Machine-learning estimates, not calculations

We ran ML-r²SCAN+rVV10 on rhombohedral Al₂O₃ (0001) grown on rhombohedral RbHoS₂ (0001) and found that its work of separation is 0.47 J/m².